Estimates, from a fitted model

Columns: ML-estimated fundamental gap [electronvolts]; ML-estimated linear thermal expansion coefficient [10⁻⁶/K]; ML-estimated volume per atom [Å³]; ML-estimated polycrystalline Young's modulus [GPa]; ML-estimated Debye temperature [K]
YbIrO3 = 1.3, 7.3, 11.34, 187, 340
SrC2Br2O2 (R3c) = 4.0, 22.6, 20.4, 23.2, 180
Li10N3I0.1Br0.9 = 2.6, 22.5, 13.20, 72, 510
In0.44Ga0.56Sb = 0.39, 6.2, 30.9, 67, 230
Ga5Br0.95Re0.05O7 = 4.3, 8.2, 12.69, 154, 440
orthorhombic EuInCuN3 (Cmcm) = 0.73, 7.9, 13.52, 148, 360
FNa0.9V0.1 = 4.6, 29.9, 12.92, 68, 460
Ge0.98Si0.02AsS = 1.9, 12.0, 24.1, 43.2, 230